Estimates from a network trained on simulations.

Calculations on KSrBeBiTeO7 [C2] with ML-r2SCAN yield a CBM effective mass of 0.74 m0.

Calculations on MgGeN2 [I-42d] with ML-r2SCAN yield a CBM effective mass of 0.266 m0.

Calculations on C17H19IN2O [P-1] with ML-r2SCAN+rVV10 yield a CBM effective mass of 6.6 m0.

With ML-r2SCAN+rVV10, we obtain for Sr6AsSb2N [Cc] a CBM effective mass of 0.31 m0.

With ML-r2SCAN+U, we obtain for Sr2CrTaO6 [I4/m] a CBM effective mass of 0.68 m0.

With ML-r2SCAN, we obtain for LuInO3 [R3c] a CBM effective mass of 0.35 m0.

Calculations on Tb3Gd3AlCrO12 [Cmcm] with ML-r2SCAN+rVV10 yield a CBM effective mass of 4.6 m0.

Calculations on Y2VO4(AsO4) [I-4m2] with ML-r2SCAN yield a CBM effective mass of 1.81 m0.

Calculations on Li6Pu3U3B2N14 [P21] with ML-r2SCAN yield a CBM effective mass of 8.7 m0.

Calculations on Sr5Al2Sb6 [Pbam] with ML-r2SCAN+rVV10 yield a CBM effective mass of 0.37 m0.

Calculations on LiCuZrSe3 [P21/m] with ML-r2SCAN yield a CBM effective mass of 0.67 m0.

Calculations on CsRbLi2SiSe2O2 [P3m1] with ML-r2SCAN yield a CBM effective mass of 0.37 m0.